Crystal & Symmetry & Case & Functional & Remark & (0/−) thermodynamic transition level above the valence band edge [eV] \\
\hline
BaZnP$_{2}$O$_{7}$ & P$\bar{1}$ & O-site N & ML-r²SCAN with HSE06 band edges & further charges may be stable & 2.4 \\